Estimates from a network trained on simulations for possibly hypothetical materials.

Calculations on CaHfBi [P6_3/mmc, no. 194] with ML-r²SCAN yield a longitudinal sound speed of 3.44 km/s. With ML-r²SCAN, we obtain for Sc2FeH4 [Cmcm, no. 63] a longitudinal sound speed of 7.50 km/s. With ML-r²SCAN, we obtain for Sc6Ag2SbTe2S [P6_3/mmc, no. 194] a longitudinal sound speed of 4.75 km/s. With ML-r2SCAN+rVV10, we obtain for MnAsSe3 [P2_1/m, no. 11] a longitudinal sound speed of 3.16 km/s. Calculations on PdNiZn2 [I4/mmm, no. 139] with ML-r²SCAN yield a longitudinal sound speed of 5.05 km/s. With ML-r²SCAN, we obtain for Ba2Al7Si [P-4m2, no. 115] a longitudinal sound speed of 5.51 km/s. With ML-r²SCAN, we obtain for Ta3Ti2 [I4/mmm, no. 139] a longitudinal sound speed of 4.30 km/s. Calculations on Ga5O3N3 [Pmm2, no. 25] with ML-r²SCAN yield a longitudinal sound speed of 6.34 km/s.